Estimates for ideal, clean interfaces

I4/mmm Mn2Au(110) on R-3c AlF3(10-11) | ML-r2SCAN+rVV10 (remark: this method failed a lab check: work of separation) | work of separation 0.85 J m⁻²
Pm-3m ZrRu(110) on Fm-3m Ag(100) | ML-r2SCAN+rVV10 | work of separation 2.77 J m⁻²
Pnma TiSi (001)/P6₃/mmc Zr (0001) | ML-r2SCAN+rVV10 | work of separation 3.41 J m⁻²
Fm3̄m Pt (110)/Pnma CaSnO₃ (010) | ML-r2SCAN+rVV10 (remark: this method failed a lab check: work of separation) | work of separation 1.94 J m⁻²
P6₃/mmc PtSb (101̄0)/Fm3̄m Na₂S (111) | ML-r2SCAN+rVV10 (remark: this method failed a lab check: work of separation) | work of separation 0.43 J m⁻²
R3̄m PdCoO₂ (011̄2)/F4̄3m TiNiSn (100) | ML-r2SCAN+rVV10 (remark: this method failed a lab check: work of separation) | work of separation 2.82 J m⁻²
P6̄2m Pd₂Si (0001)/Fm3̄m NdSb (100) | ML-r2SCAN+rVV10 | work of separation 1.78 J m⁻²
Pm3̄m PdCu₃ (100)/P4/nmm NdOBr (001) | ML-r2SCAN+rVV10 (remark: this method failed a lab check: work of separation) | work of separation 0.45 J m⁻²
Cmcm Y₃Ge₄ (001)/Pmc2₁ ScAlN₂ (100) [wurtzite (11-20)] | ML-r2SCAN+rVV10 (remark: this method failed a lab check: work of separation) | work of separation 1.83 J m⁻²
Pm3̄m Ti₃AlN (100)/I4/mmm Ca₄As₂O (001) | ML-r2SCAN+rVV10 (remark: this method failed a lab check: work of separation) | work of separation 1.1 J m⁻²
P6̄m2 WN (101̄0)/I4̄2m Cu₂HgSiTe₄ (110) | ML-r2SCAN+rVV10 (remark: this method failed a lab check: work of separation) | work of separation 0.73 J m⁻²
interface between Ca (001) and rock salt-structured HfC (110) | ML-r2SCAN+rVV10 (remark: this method has passed no lab check, and failed one on pairs that react) | work of separation 2.72 J m⁻²
Fm-3m Rb2TeCl6(110) on Fm-3m K2SnCl6(110) | ML-r2SCAN+rVV10 | work of separation 0.32 J m⁻²
Cmcm Fe₃Al₂Si₄ (021)/P4₂/mnm IrO₂ (110) | ML-r2SCAN+rVV10 | work of separation 3.51 J m⁻²
P4₂/mnm MnF₂ (100)/Fm3̄m Ba₂MgWO₆ (110) | ML-r2SCAN+rVV10 | work of separation 1.12 J m⁻²
Fd3̄m PrPt₂ (111)/R3m InSe (0001) | ML-r2SCAN+rVV10 (remark: this method failed a lab check: work of separation) | work of separation 1.42 J m⁻²
Pm-3m Pd3Sn(111) on Fm-3m Pt(111) | ML-r2SCAN+rVV10 | work of separation 3.63 J m⁻²
Fm3̄m Ag (111)/I4/mcm Fe₂B (101) | ML-r2SCAN+rVV10 | work of separation 2.36 J m⁻²
interface between TiN (001) and V-ended aluminium diboride-structured VB₂ (0001) | ML-r2SCAN+rVV10 (remark: this method has passed no lab check, and failed one on pairs that react) | work of separation 3.18 J m⁻²
Pm3̄m VRh₃ (100)/Fm3̄m Co₂MnSi (110) | ML-r2SCAN+rVV10 | work of separation 4.96 J m⁻²
Pm-3m PdCu3(111) on Pbcn W2C(010) | ML-r2SCAN+rVV10 | work of separation 4.09 J m⁻²
Fm3̄m Cu (110)/R3c Ag₃AsSe₃ (112̄0) | ML-r2SCAN+rVV10 (remark: this method failed a lab check: work of separation) | work of separation 1.84 J m⁻²
Pm3̄n Nb₃Sn (100)/Pbcn FeAl₃Si₂ (001) | ML-r2SCAN+rVV10 | work of separation 3.67 J m⁻²
Fm-3m ThN(111) on P63/m AcCl3(10-10) | ML-r2SCAN+rVV10 (remark: this method failed a lab check: work of separation) | work of separation 0.69 J m⁻²
Fm3̄m ThGe (100)/Fm3̄m Rh (100) | ML-r2SCAN+rVV10 | work of separation 4.1 J m⁻²
Fm3̄m Ni (100)/Fd3̄m Lu₂Ti₂O₇ (100) | ML-r2SCAN+rVV10 (remark: this method failed a lab check: work of separation) | work of separation 1.55 J m⁻²
P63/mmc AuSn(0001) on I4/mmm Hf3Te2(001) | ML-r2SCAN+rVV10 | work of separation 0.8 J m⁻²
Fm3̄m TaN (100)/Fm3̄m Th (111) | ML-r2SCAN+rVV10 | work of separation 2.48 J m⁻²
I4/mmm TiAl₃ (001)/I4₁md NbP (001) | ML-r2SCAN+rVV10 | work of separation 4.1 J m⁻²
P42/n Hf3Ge(100) on Fm-3m KBr(100) | ML-r2SCAN+rVV10 (remark: this method failed a lab check: work of separation) | work of separation 0.67 J m⁻²
Pm-3m K3OI(100) on Fm-3m BaO(100) | ML-r2SCAN+rVV10 | work of separation 0.87 J m⁻²
interface between Li (110) and MnP-structured NiSi (111) | ML-r2SCAN+rVV10 (remark: this method has passed no lab check, and failed one on pairs that react) | work of separation 2.21 J m⁻²